Machine-learning estimates for real and hypothetical materials (not calculations).

At the ML-HSE level, a La-on-Ba substitution (La_{Ba}) in BaPt2S3 [P41212] (remark: further charges may be stable) shows a transition level above valence band (+1/0) of 2.1 eV.

At the ML-r²SCAN+rVV10 with HSE06 band edges level, the Bi vacancy (V_{Bi}) in Sc3BiO9 [R-3] (remark: further charges may be stable) shows a transition level above valence band (+1/0) of 1.4 eV.

According to ML-DD-RSH-CAM, a Co interstitial (Co_{i}) in W2O3(PO4)2 [Pnma] (remark: further charges may be stable) has a transition level above valence band (+1/0) of 4.8 eV.

At the ML-HSE level, a N-on-S substitution (N_{S}) in Ba2OS [P4/nmm] (remark: further charges may be stable) shows a transition level above valence band (+1/0) of 1.2 eV.

At the ML-r²SCAN+rVV10 with HSE06 band edges level, an As-on-Se substitution (As_{Se}) in PbSe (lead monoselenide) [Fm-3m] (remark: further charges may be stable) shows a transition level above valence band (+1/0) of 0.0 eV.

According to ML-r²SCAN+rVV10 with HSE06 band edges, an As-on-Se substitution (As_{Se}) in Sc2TeSe2 [Immm] (remark: further charges may be stable) has a transition level above valence band (+1/0) of 0.0 eV.

According to ML-DD-RSH-CAM, a H interstitial (H_{i}) in Zn2SnO4 (dizinc stannate) [Cmmm] (remark: further charges may be stable) has a transition level above valence band (+1/0) of 3.8 eV.

At the ML-r²SCAN with HSE06 band edges level, a Zr-on-La substitution (Zr_{La}) in La3CuGeS7 [P63] (remark: further charges may be stable) shows a transition level above valence band (+1/0) of 2.0 eV.

At the ML-r²SCAN with HSE06 band edges level, interstitial H in WMoO6 [Amm2] (remark: further charges may be stable) shows a transition level above valence band (+1/0) of 2.7 eV.

According to ML-HSE, a native Ga interstitial (Ga_{i}) in Sr2Ga6O11 [Pnnm] (remark: further charges may be stable) has a transition level above valence band (+1/0) of 4.4 eV.

At the ML-DD-RSH-CAM level, a Cr-on-Zn substitution (Cr_{Zn}) in melilite-type Ba2ZnGe2O7 (remark: further charges may be stable) shows a transition level above valence band (+1/0) of 5.1 eV.

According to ML-r²SCAN with HSE06 band edges, a Cu-on-Mg substitution (Cu_{Mg}) in Mg3SeS2 [Immm] (remark: further charges may be stable) has a transition level above valence band (+1/0) of 0.4 eV.

At the ML-HSE level, a H interstitial (H_{i}) in CsLuS2 [R-3m] (remark: further charges may be stable) shows a transition level above valence band (+1/0) of 2.1 eV.

At the ML-HSE level, a S-on-Se substitution (S_{Se}) in Cd2TeSe [P-4m2] (remark: further charges may be stable) shows a transition level above valence band (+1/0) of 0.0 eV.

At the ML-HSE level, Si on N's site in Ba(N3)2 [P21/m] (remark: further charges may be stable) shows a transition level above valence band (+1/0) of 2.0 eV.

At the ML-DD-RSH-CAM level, a S antisite on the Ca site (S_{Ca}) in Ca12In7GaS24 [Iba2] (remark: further charges may be stable) shows a transition level above valence band (+1/0) of 1.2 eV.

According to ML-DD-RSH-CAM, a Se antisite on the Zn site (Se_{Zn}) in CdZnSe2 [I-42d] (remark: further charges may be stable) has a transition level above valence band (+1/0) of 0.8 eV.

At the ML-r²SCAN with HSE06 band edges level, a Pd-on-Cd substitution (Pd_{Cd}) in Na6CdCl8 [Fm-3m] (remark: further charges may be stable) shows a transition level above valence band (+1/0) of 1.5 eV.

At the ML-HSE level, interstitial Sb in BSb [F-43m] (remark: further charges may be stable) shows a transition level above valence band (+1/0) of 0.4 eV.

According to ML-r²SCAN with HSE06 band edges, Ge vacancy in Ag2SnGeSe4 [Pmn21] (remark: further charges may be stable) has a transition level above valence band (+1/0) of 0.3 eV.

At the ML-DD-RSH-CAM level, Sb on Si's site in MgSiP2 [I-42d] (remark: further charges may be stable) shows a transition level above valence band (+1/0) of 2.0 eV.

At the ML-HSE level, an erbium-on-tellurium antisite defect in ErBiTe₃ [R3m] (remark: further charges may be stable; 4f levels left out) shows a transition level above valence band (+1/0) of 1.0 eV.

At the ML-r²SCAN with HSE06 band edges level, N on O's site in K6Si2O7 [P21/c] (remark: further charges may be stable) shows a transition level above valence band (+1/0) of 0.7 eV.

At the ML-r²SCAN with HSE06 band edges level, Al on Be's site in AgBe2GaS4 [I-42m] (remark: further charges may be stable) shows a transition level above valence band (+1/0) of 3.3 eV.

According to ML-HSE, a F-on-O substitution (F_{O}) in HgCdO2 [R-3m] (remark: further charges may be stable) has a transition level above valence band (+1/0) of 1.8 eV.

According to ML-r²SCAN+rVV10 with HSE06 band edges, a Sb antisite on the Ga site (Sb_{Ga}) in Ga4Sb3As [I-42m] (remark: further charges may be stable) has a transition level above valence band (+1/0) of 0.7 eV.

According to ML-HSE, an As interstitial (As_{i}) in BaF2 (barium difluoride) [Fm-3m] (remark: further charges may be stable) has a transition level above valence band (+1/0) of 4.9 eV.

At the ML-HSE level, a Mg-on-Sc substitution (Mg_{Sc}) in Li2ScIO6 [R3] (remark: further charges may be stable) shows a transition level above valence band (+1/0) of 0.4 eV.

According to ML-r²SCAN with HSE06 band edges, Hg vacancy in Cs4SiSnHgPb [Cmcm] (remark: further charges may be stable) has a transition level above valence band (+1/0) of 0.3 eV.

According to ML-r²SCAN+rVV10 with HSE06 band edges, Tl on Nb's site in KTl2NbS4 [Pmn21] (remark: further charges may be stable) has a transition level above valence band (+1/0) of 0.6 eV.

According to ML-HSE, interstitial H in Mo2SeS3 [P3m1] (remark: further charges may be stable) has a transition level above valence band (+1/0) of 1.0 eV.

At the ML-r²SCAN with HSE06 band edges level, a vanadium-on-Be substitution in BaZnBe2O4 [P-62c] (remark: further charges may be stable) shows a transition level above valence band (+1/0) of 3.6 eV.